Surrogate-model predictions for real and hypothetical materials

ML-DFT (r2SCAN) gives Sb2PdO4 in P4/ncc (at 300 K) a lattice thermal conductivity κ$_{L}$ for 100 nm grains of 2.7 W m⁻¹ K⁻¹.

ML-DFT (r2SCAN) gives MgI$_{2}$ in #136 (at 300 K) a lattice thermal conductivity κ$_{L}$ for 100 nm grains of 1.5 W m⁻¹ K⁻¹.

ML-DFT (r2SCAN) predicts that Ge$_{3}$Sb$_{4}$ in #161 (at 300 K) has a lattice thermal conductivity κ$_{L}$ for 100 nm grains of 2.7 W m⁻¹ K⁻¹.

ML-DFT (r2SCAN) predicts that Ba$_{3}$Te$_{2}$O$_{7}$ in #15 (at 300 K) has a lattice thermal conductivity κ$_{L}$ for 100 nm grains of 0.9 W m⁻¹ K⁻¹.

ML-r2SCAN+rVV10 predicts that Zr4I7BrO4 in R3c (at 300 K) has a lattice thermal conductivity κ$_{L}$ for 100 nm grains of 1.8 W m⁻¹ K⁻¹.

ML-DFT (r2SCAN) predicts that BAlTeO$_{6}$ in #102 (at 300 K) has a lattice thermal conductivity κ$_{L}$ for 100 nm grains of 13 W m⁻¹ K⁻¹.

ML-DFT (r2SCAN) predicts that OsTi$_{7}$Ga$_{8}$O$_{28}$ in #1 (at 300 K) has a lattice thermal conductivity κ$_{L}$ for 100 nm grains of 2.8 W m⁻¹ K⁻¹.

ML-DFT (r2SCAN) gives AmLaGe$_{2}$O$_{7}$ in #5 (at 300 K) a lattice thermal conductivity κ$_{L}$ for 100 nm grains of 1.8 W m⁻¹ K⁻¹.

ML-DFT (r2SCAN) gives SnHfErYO$_{7}$ in #14 (at 300 K) a lattice thermal conductivity κ$_{L}$ for 100 nm grains of 2.0 W m⁻¹ K⁻¹.

ML-DFT (r2SCAN) predicts that Ni$_{4}$Nb$_{2}$O$_{9}$ in #167 (at 300 K) has a lattice thermal conductivity κ$_{L}$ for 100 nm grains of 5 W m⁻¹ K⁻¹.

ML-DFT (r2SCAN) predicts that Cu$_{4}$In$_{6}$Sc$_{2}$Te$_{3}$S$_{9}$ in #14 (at 300 K) has a lattice thermal conductivity κ$_{L}$ for 100 nm grains of 0.7 W m⁻¹ K⁻¹.

ML-DFT (r2SCAN) predicts that RaCa$_{2}$P$_{2}$ in #36 (at 300 K) has a lattice thermal conductivity κ$_{L}$ for 100 nm grains of 1.3 W m⁻¹ K⁻¹.

ML-DFT (r2SCAN) gives NpSr$_{2}$K$_{2}$O$_{6}$ in #12 (at 300 K) a lattice thermal conductivity κ$_{L}$ for 100 nm grains of 2.5 W m⁻¹ K⁻¹.

ML-DFT (r2SCAN) predicts that U$_{2}$Sr$_{5}$Ba$_{2}$O$_{13}$ in #2 (at 300 K) has a lattice thermal conductivity κ$_{L}$ for 100 nm grains of 1.5 W m⁻¹ K⁻¹.

ML-DFT (r2SCAN) gives WMo$_{7}$S$_{21}$O$_{3}$ in #176 (at 300 K) a lattice thermal conductivity κ$_{L}$ for 100 nm grains of 2.2 W m⁻¹ K⁻¹.

ML-r2SCAN+rVV10 gives Cs4Zn2GeTe5 in P42/mmc (at 300 K) a lattice thermal conductivity κ$_{L}$ for 100 nm grains of 0.5 W m⁻¹ K⁻¹.

ML-DFT (r2SCAN) gives spinel Cr$_{2}$ZnSe$_{4}$ (at 300 K) a lattice thermal conductivity κ$_{L}$ for 100 nm grains of 6 W m⁻¹ K⁻¹.

ML-r2SCAN+rVV10 predicts that SnBeCu$_{2}$Te$_{4}$ in #96 (at 300 K) has a lattice thermal conductivity κ$_{L}$ for 100 nm grains of 3.2 W m⁻¹ K⁻¹.

ML-DFT (r2SCAN) gives WSnNa$_{2}$O$_{6}$ in #2 (at 300 K) a lattice thermal conductivity κ$_{L}$ for 100 nm grains of 2.9 W m⁻¹ K⁻¹.

ML-DFT (r2SCAN) gives RhTiP in #216 (at 300 K) a lattice thermal conductivity κ$_{L}$ for 100 nm grains of 17 W m⁻¹ K⁻¹.

ML-DFT (r2SCAN) gives Sc$_{2}$Ba$_{3}$N$_{4}$ in #52 (at 300 K) a lattice thermal conductivity κ$_{L}$ for 100 nm grains of 1.8 W m⁻¹ K⁻¹.

ML-r2SCAN+rVV10 predicts that GaAgBa$_{2}$Se$_{4}$ in #14 (at 300 K) has a lattice thermal conductivity κ$_{L}$ for 100 nm grains of 0.5 W m⁻¹ K⁻¹.

ML-DFT (r2SCAN) predicts that CoCaN$_{3}$ in #12 (at 300 K) has a lattice thermal conductivity κ$_{L}$ for 100 nm grains of 2.4 W m⁻¹ K⁻¹.

ML-DFT (r2SCAN) gives PdNb2O6 in P2/c (at 300 K) a lattice thermal conductivity κ$_{L}$ for 100 nm grains of 4.0 W m⁻¹ K⁻¹.

ML-DFT (r2SCAN) gives La$_{2}$C$_{3}$N$_{6}$ in #14 (at 300 K) a lattice thermal conductivity κ$_{L}$ for 100 nm grains of 2.3 W m⁻¹ K⁻¹.

ML-r2SCAN+rVV10 gives K$_{5}$RbAs$_{2}$ in #156 (at 300 K) a lattice thermal conductivity κ$_{L}$ for 100 nm grains of 0.5 W m⁻¹ K⁻¹.

ML-DFT (r2SCAN) predicts that LiUO$_{5}$Lu in #14 (at 300 K) has a lattice thermal conductivity κ$_{L}$ for 100 nm grains of 2.8 W m⁻¹ K⁻¹.

ML-r2SCAN+U gives NiCsCl$_{3}$ in #221 (at 300 K) a lattice thermal conductivity κ$_{L}$ for 100 nm grains of 1.6 W m⁻¹ K⁻¹.

ML-DFT (r2SCAN) gives ScNiTe2S6F2 in P-1 (at 300 K) a lattice thermal conductivity κ$_{L}$ for 100 nm grains of 1.3 W m⁻¹ K⁻¹.

ML-r2SCAN+rVV10 predicts that Sr$_{2}$MgK$_{2}$Se$_{4}$ in #12 (at 300 K) has a lattice thermal conductivity κ$_{L}$ for 100 nm grains of 1.0 W m⁻¹ K⁻¹.

ML-r2SCAN+U predicts that HoNaF$_{4}$ in #140 (at 300 K) has a lattice thermal conductivity κ$_{L}$ for 100 nm grains of 2.4 W m⁻¹ K⁻¹.

ML-r2SCAN+rVV10 predicts that MnCl$_{2}$O$_{8}$ in #148 (at 300 K) has a lattice thermal conductivity κ$_{L}$ for 100 nm grains of 1.5 W m⁻¹ K⁻¹.